Estimated by a model fitted to DFT

crystal, space group, case, functional, remark, result
quartz (silica), "P3₂21, No. 154", vacancy-aluminum pair (V_Si–Al_Si), estimated DFT-HSE06, shallow levels aren't counted, donor level (+/0) above Ev 0.8 eV
CaF2, Fm-3m, "Si migration by the interstitial mechanism, fluorite-type, charge 0", ML-predicted DFT-HSE06, -, migration barrier 0.89 eV
c-silicon, -, oxygen-palladium pair (Oᵢ–Pd_Si), surrogate DFT-HSE06, shallow levels aren't counted, acceptor level (0/-) above Ev 0.94 eV
4H-silicon carbide, -, "carbon-vacancy-assisted migration of carbon-site chromium, q = 0", ML-predicted DFT-r2SCAN, -, migration barrier 5.04 eV
2H-tungsten diselenide, -, hydrogen-germanium pair (Hᵢ–Ge_W), surrogate DFT-HSE06, -, binding energy (energy cost of separating the pair) for Fermi energy at mid-gap 1.19 eV
diamond-cubic germanium, "Fd-3m, No. 227", selenium-ruthenium pair (Se_Ge–Ru_Ge), ML-DFT-HSE06, shallow levels aren't counted, double donor level (2+/+) above Ev 0.59 eV
corundum (alumina), -, tin-silver pair (Sn_Al–Ag_Al), ML-estimated DFT-HSE06, shallow levels aren't counted, transition level (-/3-) below Ec 1.52 eV
rutile TiO2, P42/mnm, Al on Ti's site next to Sc on Ti's site, estimated DFT-HSE06, shallow levels aren't counted, transition level (0/2-) above Ev 0.62 eV
alpha-gallium nitride, -, gallium divacancy (V_Ga–V_Ga), ML-predicted DFT-HSE06, shallow levels aren't counted, double donor level (2+/+) above Ev 0.35 eV
monoclinic hafnium oxide, -, lithium-carbon pair (Liᵢ–Cᵢ), ML-predicted DFT-HSE06, -, binding energy (energy cost of separating the pair) for (Cᵢ–Liᵢ)′′′ from Cᵢ′′′ + Liᵢ× 1.5 eV
HZO, "Pc, No. 7", "iron-aluminum pair (Fe_Zr–Al_Zr), ordered alloy phase", ML-estimated DFT-HSE06, shallow levels aren't counted, acceptor level (0/-) above Ev 1.2 eV
tetragonal strontium titanate, -, "interstitial tellurium (Teᵢ) diffusion, q = +2", estimated DFT-r2SCAN, -, migration barrier 1.15 eV
m-zirconia, -, tellurium-scandium pair (Te_O–Sc_Zr), surrogate DFT-HSE06, -, binding energy (energy cost of separating the pair) for Fermi level at the host's own trapped hole's level 1.41 eV
wurtzite zinc oxide, "P6₃mc, No. 186", sulfur-phosphorus pair (S_O–P_O), ML-DFT-HSE06, shallow levels aren't counted, transition level (3+/+) above Ev 0.45 eV
beta-gallium oxide, -, copper-titanium pair (Cuᵢ–Ti_Ga), surrogate DFT-HSE06, shallow levels aren't counted, triple donor level (3+/2+) above Ev 1.43 eV
rutile germanium dioxide, -, "interstitial chromium (Crᵢ) diffusion, q = +3", ML-estimated DFT-r2SCAN, -, migration barrier 1.32 eV
zinc-blende aluminum arsenide, -, "interstitial boron (Bᵢ) diffusion, q = 0", ML-estimated DFT-HSE06, -, migration barrier 0.74 eV
w-aluminum nitride, -, tellurium-silver pair (Te_N–Ag_Al), estimated DFT-HSE06, -, binding energy (energy cost of separating the pair) for neutral pair from neutral constituents 6.02 eV
zinc-blende gallium antimonide, -, "interstitial germanium (Geᵢ) diffusion, q = 0", ML-estimated DFT-HSE06, -, migration barrier 0.7 eV
zinc-blende SiGe, "F-43m, No. 216", "carbon-gallium pair (Cᵢ–Ga_Si), ordered alloy phase", estimated DFT-HSE06, -, binding energy (energy cost of separating the pair) for (Ga_Si–Cᵢ)• from Ga_Si′ + Cᵢ• + h⁺ 0.63 eV
β-silicon nitride, -, silicon-beryllium pair (Si_N–Be_Si), ML-predicted DFT-HSE06, -, binding energy (energy cost of separating the pair) for Fermi energy at the valence band edge 7.23 eV
Cu2O, Pn-3m, "Nb migration by the interstitial mechanism, cuprite, charge +3", surrogate DFT-r2SCAN, -, migration barrier 0.91 eV
rhombohedral lanthanum aluminate, "R-3c, No. 167", niobium-lutetium pair (Nb_Al–Lu_La), ML-predicted DFT-HSE06, -, binding energy (energy cost of separating the pair) for (Lu_La–Nb_Al)• from Lu_La× + Nb_Al• 0.14 eV
hafnium silicate, "I4₁/amd, No. 141", titanium-cadmium pair (Ti_Hf–Cd_Si), ML-predicted DFT-HSE06, -, binding energy (energy cost of separating the pair) for neutral pair from neutral constituents 0.68 eV